# Neural-network predictions (not first-principles results)

crystal & symmetry & method & result \\
\hline
orthorhombic Cu$_{5}$Y$_{6}$Zn & Cmmm, orthorhombic & ML-r2SCAN & cohesive energy 4.04 eV/atom \\
Fr2KNbTe4 & I-42m & ML-r²SCAN+rVV10 & electron mass (in the ab plane) 0.92 m_e \\
Th7Nb & Pmm2 & ML-r2SCAN & elastic constant (C12) 45 GPa \\
tetragonal Au$_{8}$BaPd$_{8}$Y$_{2}$ & I$\bar{4}$2m, tetragonal & ML-r2SCAN & volume 18.6 Å³ per atom \\
ScPd6Si & Cmmm & ML-r2SCAN & permittivity at 633 nm (ε1) 1.7 \\
Li2MoSe5Br7 & P-31m & ML-r2SCAN & r2SCAN gap without the coupling 1.35 eV \\
monoclinic MoN$_{5}$Ti$_{3}$ & P2$_{1}$/m, monoclinic & ML-r2SCAN & magnetisation 0.004 T \\
OsTe2Br12 & C2/m & ML-r²SCAN+rVV10 & elastic constant (C13) 7 GPa \\